| Formula | Space group | Case | Theory | Remark | Result |
|---|---|---|---|---|---|
| V6Co5Mo4C3N2 | P-6m2 | - | ML-DFT-r2SCAN | - | shear modulus μ 148 GPa |
| Ba3Mg7Nb2Ge6 | C2/m | - | ML-DFT-r2SCAN | - | estimated Eg 0.00 eV |
| NaF(100) (Fm-3m)/CeO2(110) (Fm-3m) | - | - | ML-r2SCAN+rVV10 with HSE06 band edges | - | VBO (NaF relative to CeO2) -2.66 eV |
| Ca2Pd17 | R-3m | - | ML-DFT-r2SCAN | - | formation energy per atom -0.21 eV/atom |
| a-Al0.8Mg0.2O1.4 | - | - | ML-DFT-r2SCAN | a learned potential made the glass | energy of formation per atom -3.06 eV/atom |
| TlCr3V2S8 | Cm | (010) facet | ML-r2SCAN+rVV10 | - | surface energy 1.01 J m-2 |
| Y(0001) on YF3(010) (β-YF3 structure) | - | - | ML-r2SCAN+rVV10 with HSE06 band edges | - | n-type barrier height 2.55 eV |
| InSiAsSe6 | P-31c | - | ML-DFT-HSE06 | - | estimated Eg 0.40 eV |
| Rb3Cu2O5 | Cmcm | (010) surface | ML-DFT-r2SCAN | - | valence band maximum below the vacuum level 3.89 eV |
| K4Rb2Pt3W3Se12 | C2/c | - | ML-DFT-HSE06 | - | estimated Eg 1.73 eV |
| amorphous B24Fe62Ti14 alloy | - | - | ML-DFT-r2SCAN | a learned potential made the glass; the modulus is about 15% above a fully relaxed glass's | E-modulus 174 GPa |
| MgCrW6 | R-3m | - | ML-DFT-r2SCAN | without LO-TO splitting | highest optical phonon frequency at Γ 314 cm^-1 |
| Ga5P3Se3 | Pmm2 | - | ML-r2SCAN+rVV10 | without LO-TO splitting | highest optical phonon frequency at Γ 389 cm^-1 |
| 4H-SiC with an a-Al0.5Pr0.5O1.09N0.27 overlayer | - | - | ML-r2SCAN with hybrid band edges | a learned potential made the glass; this method failed a lab check; 4f levels left out | conduction band offset (Al0.5Pr0.5O1.09N0.27 relative to 4H-SiC) 0.43 eV |
| Si(001) contacted by Zr2Pd | - | - | ML-r2SCAN with HSE06 band edges | this method failed a lab check | n-type barrier height 0.27 eV |
| CsYZnSe3 | Cmcm | (010) facet | ML-r2SCAN+rVV10 | - | surface energy 0.32 J m-2 |
| Si(001) contacted by HfOs, with Pt segregated at the interface | - | - | ML-r2SCAN with HSE06 band edges | this method failed a lab check | n-type barrier height 0.45 eV |
| Sr3Sn2O7 | I4/mmm | - | ML-r2SCAN+U and PBEsol+U | - | εs 24.7 |
| La2Fe2Sn2C | C2/m | (40-1) surface | ML-DFT-r2SCAN | - | work function φ 3.54 eV |
| P63mc ZnO(0001)A on Pnma Sb2S3(100) | - | - | ML-r2SCAN+rVV10 with HSE06 band edges | - | VBO (ZnO relative to Sb2S3) -1.45 eV |
| NbAg5Zn2 | I4/mmm | - | ML-DFT-r2SCAN | - | estimated Eg 0.00 eV |
| FeTe | R3m | at T = 300 K | ML-r2SCAN+rVV10 | - | κ_lat without phonon-isotope scattering 4.8 W m-1 K-1 |
| Pd6MoO8 | Pm-3 | (201) surface | an ML model of the study of adsorption in HSE06 (starting from r2SCAN's structures) | - | Ead of S using HSE06 -0.57 eV |
| Cd3Se2S | P-1 | - | ML-r2SCAN+rVV10 | - | average electron effective mass 0.134 m₀ |
| Mg2V2O7 | C2/c | Pr_Mg | an ML model of the study of a defect (r2SCAN, against HSE06's band edges) | further charges may be stable | defect formation energy E_f (EF at midgap, most favorable chemical potentials) 0.61 eV |
| GaAs(100) (F-43m)/Ca4As2O(101) (I4/mmm) | - | - | ML-r2SCAN+rVV10 | this method failed a lab check | W_sep 1.22 J m-2 |
| CsLi2TlTiO4 | P-1 | - | ML-r2SCAN+rVV10 | - | average electron effective mass 1.49 m₀ |
| AlGaN (37.5% Al)/In0.1875Al0.0625Ga0.75N, strained to GaN (0001) | - | - | ML-HSE06 + SOC | this method failed a lab check | CBO (In0.1875Al0.0625Ga0.75N relative to Al0.375Ga0.625N) -0.88 eV |
| YAl7N8 | Cm | Be_Al | an ML model of the study of a defect (r2SCAN, against HSE06's band edges) | further charges may be stable | defect formation energy E_f (EF at midgap, most favorable chemical potentials) 1.07 eV |
| MgZnF4 | I41/a | - | ML-DFT-r2SCAN | - | clamped-ion dielectric permittivity ε(∞) 2.19 |
| BaLuAuSe3 | Cmcm | - | ML-DFT-r2SCAN | - | εs 17.7 |
| SiCaO3 | P6_3/mmc | - | ML-r2SCAN+U and HSE06 | - | clamped-ion dielectric permittivity ε(∞) 2.81 |